β-Al$_{0.75}$Ga$_{1.25}$O$_3$/β-Al$_{1.5}$In$_{0.5}$O$_3$ heterostructure (substrate: β-Al$_{0.75}$In$_{0.25}$GaO$_3$(001)) by an ML model of a dielectric-dependent hybrid with spin–orbit coupling (remark: this method failed a lab check) => hole barrier from the first layer into the second 0.20 eV
Sr$_{0.5}$Pb$_{0.5}$Zr$_{0.5}$Sn$_{0.5}$O$_3$/BaZrO$_3$ heterostructure (substrate: Sr$_{0.5}$Pb$_{0.5}$Zr$_{0.5}$Ti$_{0.5}$O$_3$(001)) by an ML model of a dielectric-dependent hybrid with spin–orbit coupling (remark: this method failed a lab check) => hole barrier from the first layer into the second 1.04 eV
KTaO$_3$/SrSnO$_3$ heterostructure (substrate: BaZr$_{0.25}$Ti$_{0.75}$O$_3$(001)) by an ML model of a dielectric-dependent hybrid with spin–orbit coupling (remark: this method failed a lab check) => hole barrier from the first layer into the second 0.51 eV
CaHfO3/AgTa0.25Nb0.75O3 on CaZrO3(001) by an ML model of a dielectric-dependent hybrid with spin–orbit coupling (remark: this method failed a lab check) => hole barrier from the first layer into the second -1.19 eV
YGaO3/CaSnO3 on La0.5Bi0.5ScO3(001) by an ML model of a dielectric-dependent hybrid with spin–orbit coupling (remark: this method failed a lab check) => hole barrier from the first layer into the second 0.70 eV
BiScO$_3$/La$_{0.5}$Bi$_{0.5}$LuO$_3$ heterostructure (substrate: KTaO$_3$(001)) by an ML model of a dielectric-dependent hybrid with spin–orbit coupling (remark: this method failed a lab check) => hole barrier from the first layer into the second -0.26 eV
CaZr$_{0.25}$Sn$_{0.75}$O$_3$/BaTiO$_3$ heterostructure (substrate: SrTiO$_3$(001)) by an ML model of a dielectric-dependent hybrid with spin–orbit coupling (remark: this method failed a lab check) => hole barrier from the first layer into the second -1.08 eV
La$_{0.5}$Bi$_{0.5}$ScO$_3$/KTaO$_3$ heterostructure (substrate: PbHfO$_3$(001)) by an ML model of a dielectric-dependent hybrid with spin–orbit coupling (remark: this method failed a lab check) => hole barrier from the first layer into the second 0.58 eV
β-Al1.25Ga0.75O3/β-Al1.5Ga0.5O3 on β-Ga2O3(−201) by an ML model of a dielectric-dependent hybrid with spin–orbit coupling (remark: this method failed a lab check) => hole barrier from the first layer into the second 0.08 eV
β-Al0.25Ga1.75O3/β-In0.5Ga1.5O3 on β-In0.25Ga1.75O3(001) by an ML model of a dielectric-dependent hybrid with spin–orbit coupling (remark: this method failed a lab check) => hole barrier from the first layer into the second -0.03 eV
β-Al$_{1.5}$Ga$_{0.5}$O$_3$/β-Al$_{0.75}$In$_{0.25}$GaO$_3$ heterostructure (substrate: β-Ga$_2$O$_3$($\bar{2}$01)) by an ML model of a dielectric-dependent hybrid with spin–orbit coupling (remark: this method failed a lab check) => hole barrier from the first layer into the second -0.42 eV
Ba0.5Sr0.5HfO3/BaSnO3 on La0.5Bi0.5In0.5Lu0.5O3(001) by an ML model of a dielectric-dependent hybrid with spin–orbit coupling (remark: this method failed a lab check) => hole barrier from the first layer into the second 0.06 eV
CaSnO$_3$/LaScO$_3$ heterostructure (substrate: K$_{0.5}$Na$_{0.5}$TaO$_3$(001)) by an ML model of a dielectric-dependent hybrid with spin–orbit coupling (remark: this method failed a lab check) => hole barrier from the first layer into the second -0.91 eV
LaScO$_3$/BiLuO$_3$ heterostructure (substrate: Ba$_{0.5}$Sr$_{0.5}$ZrO$_3$(001)) by an ML model of a dielectric-dependent hybrid with spin–orbit coupling (remark: this method failed a lab check) => hole barrier from the first layer into the second -0.91 eV
PbSnO3/LaAl0.75In0.25O3 on K0.5Ag0.5TaO3(001) by an ML model of a dielectric-dependent hybrid with spin–orbit coupling (remark: this method failed a lab check) => hole barrier from the first layer into the second 0.56 eV
β-Al$_{0.75}$Ga$_{1.25}$O$_3$/β-Al$_{0.5}$In$_{0.25}$Ga$_{1.25}$O$_3$ heterostructure (substrate: β-AlGaO$_3$($\bar{2}$01)) by an ML model of a dielectric-dependent hybrid with spin–orbit coupling (remark: this method failed a lab check) => hole barrier from the first layer into the second -0.34 eV
SrSnO$_3$/PbHfO$_3$ heterostructure (substrate: BaZr$_{0.75}$Sn$_{0.25}$O$_3$(001)) by an ML model of a dielectric-dependent hybrid with spin–orbit coupling (remark: this method failed a lab check) => hole barrier from the first layer into the second -1.20 eV
PbZrO$_3$/LaScO$_3$ heterostructure (substrate: Ba$_{0.5}$Pb$_{0.5}$Hf$_{0.25}$Ti$_{0.75}$O$_3$(001)) by an ML model of a dielectric-dependent hybrid with spin–orbit coupling (remark: this method failed a lab check) => hole barrier from the first layer into the second 0.81 eV
LaScO3/KNb0.5Sb0.5O3 on BaHf0.75Ti0.25O3(001) by an ML model of a dielectric-dependent hybrid with spin–orbit coupling (remark: this method failed a lab check) => hole barrier from the first layer into the second 0.09 eV
Ca$_{0.5}$Pb$_{0.5}$SnO$_3$/SrSnO$_3$ heterostructure (substrate: Ba$_{0.5}$Pb$_{0.5}$ZrO$_3$(001)) by an ML model of a dielectric-dependent hybrid with spin–orbit coupling (remark: this method failed a lab check) => hole barrier from the first layer into the second 1.12 eV
β-Al$_{1.25}$In$_{0.25}$Ga$_{0.5}$O$_3$/β-Al$_{1.5}$In$_{0.5}$O$_3$ heterostructure (substrate: β-Al$_{0.25}$Ga$_{1.75}$O$_3$(010)) by an ML model of a dielectric-dependent hybrid with spin–orbit coupling (remark: this method failed a lab check) => hole barrier from the first layer into the second 0.09 eV
NaNbO$_3$/Na$_{0.5}$Ag$_{0.5}$TaO$_3$ heterostructure (substrate: CaHfO$_3$(001)) by an ML model of a dielectric-dependent hybrid with spin–orbit coupling (remark: this method failed a lab check) => hole barrier from the first layer into the second -0.29 eV
Na0.5Ag0.5TaO3/Ba0.5Ca0.5TiO3 on BaSn0.25Ti0.75O3(001) by an ML model of a dielectric-dependent hybrid with spin–orbit coupling (remark: this method failed a lab check) => hole barrier from the first layer into the second 0.10 eV
β-Al$_{1.5}$In$_{0.5}$O$_3$/β-Al$_{0.75}$Ga$_{1.25}$O$_3$ heterostructure (substrate: β-AlIn$_{0.25}$Ga$_{0.75}$O$_3$(010)) by an ML model of a dielectric-dependent hybrid with spin–orbit coupling (remark: this method failed a lab check) => hole barrier from the first layer into the second -0.27 eV
β-Al$_{1.25}$In$_{0.5}$Ga$_{0.25}$O$_3$/β-Al$_{0.75}$Ga$_{1.25}$O$_3$ heterostructure (substrate: β-Ga$_2$O$_3$(001)) by an ML model of a dielectric-dependent hybrid with spin–orbit coupling (remark: this method failed a lab check) => hole barrier from the first layer into the second -0.05 eV
β-Al$_{0.25}$In$_{0.5}$Ga$_{1.25}$O$_3$/β-Ga$_2$O$_3$ heterostructure (substrate: β-Al$_{0.25}$In$_{0.25}$Ga$_{1.5}$O$_3$($\bar{2}$01)) by an ML model of a dielectric-dependent hybrid with spin–orbit coupling (remark: this method failed a lab check) => hole barrier from the first layer into the second 0.29 eV
β-Al$_{1.25}$Ga$_{0.75}$O$_3$/β-Al$_{0.5}$Ga$_{1.5}$O$_3$ heterostructure (substrate: β-In$_{0.25}$Ga$_{1.75}$O$_3$(010)) by an ML model of a dielectric-dependent hybrid with spin–orbit coupling (remark: this method failed a lab check) => hole barrier from the first layer into the second -0.14 eV
PbTiO$_3$/KNb$_{0.75}$Sb$_{0.25}$O$_3$ heterostructure (substrate: CaTiO$_3$(001)) by an ML model of a dielectric-dependent hybrid with spin–orbit coupling (remark: this method failed a lab check) => hole barrier from the first layer into the second 1.61 eV
LaGa$_{0.5}$Lu$_{0.5}$O$_3$/Ba$_{0.5}$Pb$_{0.5}$SnO$_3$ heterostructure (substrate: BaSnO$_3$(001)) by an ML model of a dielectric-dependent hybrid with spin–orbit coupling (remark: this method failed a lab check) => hole barrier from the first layer into the second 0.34 eV
β-Al$_{1.25}$Ga$_{0.75}$O$_3$/β-In$_{0.5}$Ga$_{1.5}$O$_3$ heterostructure (substrate: β-Al$_{0.25}$Ga$_{1.75}$O$_3$(001)) by an ML model of a dielectric-dependent hybrid with spin–orbit coupling (remark: this method failed a lab check) => hole barrier from the first layer into the second -0.36 eV
β-Al$_{0.25}$In$_{0.25}$Ga$_{1.5}$O$_3$/β-Al$_{1.5}$Ga$_{0.5}$O$_3$ heterostructure (substrate: β-AlIn$_{0.25}$Ga$_{0.75}$O$_3$(001)) by an ML model of a dielectric-dependent hybrid with spin–orbit coupling (remark: this method failed a lab check) => hole barrier from the first layer into the second 0.31 eV
Ba$_{0.5}$Sr$_{0.5}$Zr$_{0.25}$Hf$_{0.75}$O$_3$/PbSn$_{0.25}$Ti$_{0.75}$O$_3$ heterostructure (substrate: LaScO$_3$(001)) by an ML model of a dielectric-dependent hybrid with spin–orbit coupling (remark: this method failed a lab check) => hole barrier from the first layer into the second -1.35 eV